Estimated by a model fitted to DFT

ML-estimated r2SCAN+rVV10 run on B(01-12) on top of CuBS2(101) finished: work of separation = 2.34 J/m²
ML-estimated r2SCAN+rVV10 run on RbAu(100) on top of KTaO3(100) finished: work of separation = 0.87 J/m²
ML-estimated r2SCAN+rVV10 run on BaGeF6(01-12) on top of BaTe(100) finished: work of separation = 0.47 J/m²
ML-estimated r2SCAN+rVV10 run on MoB(001) on top of LiF(100) (remark: this method failed a lab check: work of separation) finished: work of separation = 0.29 J/m²
ML-estimated r2SCAN+rVV10 run on MgGeP2(110) on top of GeF2(100) finished: work of separation = 0.74 J/m²
ML-estimated r2SCAN+rVV10 run on Mo3Ge(110) on top of cubic CdS(110) (remark: this method failed a lab check: work of separation) finished: work of separation = 2.33 J/m²
ML-estimated r2SCAN+rVV10 run on C2/m TaAs2(10-1) on Fm-3m ThGe(100) finished: work of separation = 1.46 J/m²
ML-estimated r2SCAN+rVV10 run on LaMg3(111) on top of LuS(100) finished: work of separation = 1.25 J/m²
ML-estimated r2SCAN+rVV10 run on CsPbCl3(110) on top of AlGaAs2(112) [zincblende (110)] finished: work of separation = 0.61 J/m²
ML-estimated r2SCAN+rVV10 run on TiAl3(101) on top of MoP(0001) finished: work of separation = 4.25 J/m²
ML-estimated r2SCAN+rVV10 run on Mo(110) on BiOCl(001) (matlockite structure) (remark: this method failed a lab check: a work of adhesion's change between two substrates) finished: work of separation = 0.77 J/m²
ML-estimated r2SCAN+rVV10 run on Ta3S2(010) on top of V3B2(100) finished: work of separation = 2.07 J/m²
ML-estimated r2SCAN+rVV10 run on Pm-3m RuAl(100) on Pnma LaAsTe(100) (remark: this method failed a lab check: work of separation) finished: work of separation = 3.13 J/m²
ML-estimated r2SCAN+rVV10 run on NiSi(111) on top of V3B4(001) finished: work of separation = 4.55 J/m²
ML-estimated r2SCAN+rVV10 run on P-31m Ta2N(10-10) on I4/mcm Ni2B(110) finished: work of separation = 4.61 J/m²
ML-estimated r2SCAN+rVV10 run on W5Si3(101) on top of TaSb2(10-1) finished: work of separation = 2.36 J/m²
ML-estimated r2SCAN+rVV10 run on RuAl(110) bonded to TaC(110) (rock salt structure) (remark: this method has passed no lab check, and failed one on pairs that react) finished: work of separation = 4.53 J/m²
ML-estimated r2SCAN+rVV10 run on Pd(001) bonded to Si-terminated V3Si(111) (A15 structure) (remark: this method has passed no lab check, and failed one on pairs that react) finished: work of separation = 4.63 J/m²
ML-estimated r2SCAN+rVV10 run on Na2HgO2(001) on top of Sr3GeO(010) finished: work of separation = 0.69 J/m²
ML-estimated r2SCAN+rVV10 run on PtAl(100) on top of Nb3Te4(10-10) finished: work of separation = 1.5 J/m²
ML-estimated r2SCAN+rVV10 run on Zr3Si(100) on top of SiO2(001) (P4_32_12) (remark: this method failed a lab check: work of separation) finished: work of separation = 3.17 J/m²
ML-estimated r2SCAN+rVV10 run on NdTe(100) on top of CaCd2Sb2(10-11) (remark: this method failed a lab check: work of separation) finished: work of separation = 0.81 J/m²
ML-estimated r2SCAN+rVV10 run on Pd(001) bonded to WB(110) (α-MoB structure) (remark: this method has passed no lab check, and failed one on pairs that react) finished: work of separation = 4.14 J/m²
ML-estimated r2SCAN+rVV10 run on Pna21 BiInO3(010) on Pm-3m CsPbF3(110) finished: work of separation = 0.78 J/m²
ML-estimated r2SCAN+rVV10 run on RbBr(100) on top of SrN2O6(100) finished: work of separation = 0.2 J/m²
ML-estimated r2SCAN+rVV10 run on P42/mnm MoO2(001) on Fm-3m Ni(110) finished: work of separation = 2.2 J/m²
ML-estimated r2SCAN+rVV10 run on V2AlC(10-10) on top of ScSi(010) finished: work of separation = 1.71 J/m²
ML-estimated r2SCAN+rVV10 run on Ni(100) on top of rhombohedral Al2O3(0001) (remark: this method failed a lab check: work of separation) finished: work of separation = 1.52 J/m²
ML-estimated r2SCAN+rVV10 run on tetragonal HfO2(101) on top of Bi2Se3(0001) finished: work of separation = 0.29 J/m²
ML-estimated r2SCAN+rVV10 run on P4/mmm CoPt(001) on P42/nmc ZrO2(101) (remark: this method failed a lab check: work of separation) finished: work of separation = 1.83 J/m²
ML-estimated r2SCAN+rVV10 run on I-42d CdSnAs2(101) on P42/mnm TiO2(100) finished: work of separation = 0.35 J/m²
ML-estimated r2SCAN+rVV10 run on MgTi2O5(001) on top of CsBr(110) finished: work of separation = 0.4 J/m²